Rough figures, taken from calculations and perturbed at random

{"formula": "wurtzite GaN", "case": "Li_Ga substitutional defect as a nearest neighbour of a single Mg atom replacing Ga", "xc": "approximate HSE06", "remark": "the host may rearrange around Li_Ga–Mg_Ga(0)", "thermodynamic charge transition level (0/-1) from the valence band [eV]": 0.71}
{"formula": "HfZrO4", "sg": "Pc", "case": "nearest-neighbor pair of W in place of one Hf atom and a Sc atom occupying a Hf site, an ordered alloy", "xc": "approximate HSE06", "thermodynamic +1/0 level above the valence band [eV]": 2.99}
{"formula": "cubic diamond (C)", "case": "nearest-neighbour configuration of substitutional Si on the C site and the N-on-C substitution", "xc": "approximate HSE06", "(+1/0) level measured from the valence band maximum [eV]": 3.51}
{"formula": "4H-SiC", "case": "complex of As substituting for Si and Cl substituting for C", "xc": "approximate HSE06", "ε(+2/+1) above the valence band maximum [eV]": 2.39}
{"formula": "polar orthorhombic HfO2", "case": "N_O-Ti_Hf complex", "xc": "approximate HSE06", "position of the -3/-5 level above the VBM [eV]": 5.49}
{"formula": "beta-Si3N4", "case": "nearest-neighbour configuration of Mg at a site normally held by Si and O on the N sublattice", "xc": "approximate HSE06", "remark": "the host may rearrange around Mg_Si–O_N(-3)", "(-1/-3) level measured from the valence band maximum [eV]": 5.34}
{"formula": "β-Ga2O3", "case": "substitutional C on the O site directly beside the Sn-on-Ga substitution", "xc": "approximate HSE06", "remark": "C_O–Sn_Ga(+5) may not be converged", "+5/+1 level, VBM-referenced [eV]": 2.18}
{"formula": "alpha-Al2O3", "sg": "R-3c", "case": "Cu at an interstitial site and La at a site normally held by Al on neighbouring sites", "xc": "approximate HSE06", "remark": "La_Al–Cu_i(+2) is lower with its parts further apart", "+2/+1 charge-state transition energy above the VBM [eV]": 2.53}
{"formula": "wurtzite ZnO", "case": "tin at a zinc site beside a S_O substitution", "xc": "approximate HSE06", "E(+2/0) − E_VBM [eV]": 2.08}
{"formula": "diamond cubic Si", "sg": "Fd-3m", "case": "Se_Si-Ni_i pair", "xc": "approximate HSE06", "ε(+1/0) − E_V [eV]": 0.81}
{"formula": "alpha-quartz SiO2", "sg": "P3221", "case": "Sn occupying one Si site adjacent to Li at an interstitial site", "xc": "approximate HSE06", "remark": "the host may rearrange around Sn_Si–Li_i(-1)", "ε(0/-1) referenced to the valence band edge [eV]": 5.49}
{"formula": "wurtzite AlN", "case": "nearest-neighbor pair of a H interstitial and Hf substituting for Al", "xc": "approximate HSE06", "E(0/-1) − E_VBM [eV]": 5.58}
{"formula": "hexagonal La2O3", "case": "Y on La's site", "xc": "approximate HSE06", "+1/0 ionization level above the VBM [eV]": -0.06}
{"formula": "zinc-blende GaP", "case": "complex of an empty P lattice site and an empty Ga lattice site at nearest-neighbour separation", "xc": "approximate HSE06", "location of ε(+1/0) above the valence band edge [eV]": 0.78}